Surrogate-model predictions

crystal	space group	system	theory	remark	result
tetragonal germanium dioxide	-	C–Hf defect pair ($\mathrm{C_{Ge}}$–$\mathrm{Hf_{Ge}}$)	ML-hybrid DFT (HSE06)	-	pairing energy (n-type limit, E$_F$ = E$_c$, energy released on pairing) 0.43 eV
boron nitride	F-43m	Ga–Sn defect pair ($\mathrm{Ga_{B}}$–$\mathrm{Sn_{B}}$)	ML-estimated hybrid DFT (HSE06)	shallow levels aren't counted	donor level (1+/0) below E$_c$ 0.93 eV
SiC	P63mc	Ni migration by the vacancy mechanism, 4H, on C's site, paired with a vacancy of C, charge 0	estimated hybrid DFT (HSE06)	-	migration barrier 3.81 eV
3C-gallium phosphide	-	F–Lu defect pair ($\mathrm{F_{P}}$–$\mathrm{Lu_{Ga}}$)	ML-estimated hybrid DFT (HSE06)	-	pairing energy (E$_F$ = E$_v$ + E$_g$/2, energy released on pairing) 1.05 eV
sinoite (disilicon dinitride oxide)	-	Cu–Ni defect pair ($\mathrm{Cu_{Si}}$–$\mathrm{Ni_{i}}$)	ML-predicted hybrid DFT (HSE06)	shallow levels aren't counted	triple acceptor level (2-/3-) above E$_v$ 5.04 eV
rutile titanium dioxide	-	vacancy–Mn defect pair ($\mathrm{V_{Ti}}$–$\mathrm{Mn_{i}}$)	ML-estimated hybrid DFT (HSE06)	-	pairing energy (neutral defects, energy released on pairing) 6.18 eV
beta-Ga2O3	C2/m	Cu on Ga's site next to interstitial Fe	ML-predicted hybrid DFT (HSE06)	-	pairing energy (($\mathrm{Cu_{Ga}}$–$\mathrm{Fe_{i}}$)$^{0}$ formed from $\mathrm{Cu_{Ga}}^{1-}$ + $\mathrm{Fe_{i}}^{1+}$, energy released on pairing) 1.72 eV
BAs	F-43m	Sb migration by the interstitial mechanism, zinc-blende, charge -1	ML-estimated hybrid DFT (HSE06)	-	migration barrier 1.48 eV
monoclinic HfO2	P21/c	Cd on Hf's site next to Si on Hf's site	ML-estimated hybrid DFT (HSE06)	-	pairing energy (Fermi level at the host's own trapped hole's level, energy released on pairing) 0.63 eV
theta-alumina	-	As–W defect pair ($\mathrm{As_{Al}}$–$\mathrm{W_{Al}}$)	ML-estimated hybrid DFT (HSE06)	-	pairing energy (($\mathrm{As_{Al}}$–$\mathrm{W_{Al}}$)$^{2+}$ formed from $\mathrm{As_{Al}}^{1+}$ + $\mathrm{W_{Al}}^{1+}$, energy released on pairing) -0.04 eV
ZnS	F-43m	Hf migration by the interstitial mechanism, zinc-blende, charge +1	ML-estimated hybrid DFT (HSE06)	-	migration barrier 1.53 eV
diamond cubic Si	Fd-3m	Te on Si's site next to interstitial Fe	ML-hybrid DFT (HSE06)	-	pairing energy (neutral defects, energy released on pairing) 0.43 eV
bixbyite In2O3	Ia-3	Hf on In's site next to interstitial C	estimated hybrid DFT (HSE06)	shallow levels aren't counted	transition level (5+/3+) below E$_c$ 1.31 eV
rock-salt magnesium oxide	-	vacancy-assisted diffusion of substitutional Na on Mg sites, triply negative	surrogate DFT (r2SCAN)	-	migration barrier 2.12 eV
beta-Si3N4	P63/m	Al on Si's site next to Nb on Si's site	estimated hybrid DFT (HSE06)	-	pairing energy (($\mathrm{Al_{Si}}$–$\mathrm{Nb_{Si}}$)$^{1-}$ formed from $\mathrm{Al_{Si}}^{1-}$ + $\mathrm{Nb_{Si}}^{0}$, energy released on pairing) 0.08 eV
diamond (carbon)	-	Ge–Cu defect pair ($\mathrm{Ge_{C}}$–$\mathrm{Cu_{i}}$)	estimated hybrid DFT (HSE06)	-	pairing energy (($\mathrm{Ge_{C}}$–$\mathrm{Cu_{i}}$)$^{0}$ formed from $\mathrm{Ge_{C}}^{0}$ + $\mathrm{Cu_{i}}^{0}$, energy released on pairing) 0.1 eV
α-quartz SiO2	P3221	As on Si's site next to O on Si's site	ML-predicted hybrid DFT (HSE06)	-	pairing energy (($\mathrm{As_{Si}}$–$\mathrm{O_{Si}}$)$^{2-}$ formed from $\mathrm{As_{Si}}^{1-}$ + $\mathrm{O_{Si}}^{1-}$, energy released on pairing) 0.99 eV
CaF2	Fm-3m	B on Ca's site next to C on F's site	surrogate hybrid DFT (HSE06)	-	pairing energy (($\mathrm{B_{Ca}}$–$\mathrm{C_{F}}$)$^{1-}$ formed from $\mathrm{B_{Ca}}^{1+}$ + $\mathrm{C_{F}}^{2-}$, energy released on pairing) 3.88 eV
hexagonal La2O3	P-3m1	Al on La's site next to interstitial Cu	ML-predicted hybrid DFT (HSE06)	shallow levels aren't counted	transition level (1+/1-) above E$_v$ 4.52 eV
2H-molybdenum disulfide	P6$_3$/mmc	Ga–O defect pair ($\mathrm{Ga_{S}}$–$\mathrm{O_{S}}$)	ML-hybrid DFT (HSE06)	shallow levels aren't counted	donor level (1+/0) above E$_v$ 0.3 eV
cubic yttrium oxide	Ia-3	Zr–K defect pair ($\mathrm{Zr_{Y}}$–$\mathrm{K_{i}}$)	surrogate hybrid DFT (HSE06)	-	pairing energy (neutral defects, energy released on pairing) 0.81 eV
zinc-blende gallium arsenide	-	Se–vacancy defect pair ($\mathrm{Se_{As}}$–$\mathrm{V_{Ga}}$)	estimated hybrid DFT (HSE06)	-	pairing energy (($\mathrm{Se_{As}}$–$\mathrm{V_{Ga}}$)$^{2-}$ formed from $\mathrm{Se_{As}}^{1+}$ + $\mathrm{V_{Ga}}^{3-}$, energy released on pairing) 1.41 eV
GaSb	F-43m	Sn migration by the interstitial mechanism, zinc-blende, charge 0	estimated hybrid DFT (HSE06)	-	migration barrier 0.75 eV
monoclinic zirconia	-	vacancy-assisted diffusion of substitutional Ni on Zr sites, doubly positive	estimated DFT (r2SCAN)	-	migration barrier 3.06 eV